Output of a DFT surrogate for known or invented materials:

At the ML-r2SCAN+rVV10 level, single-layer SnS contacted by Pd(100) shows a unrelaxed work of separation of 2.48 J/m².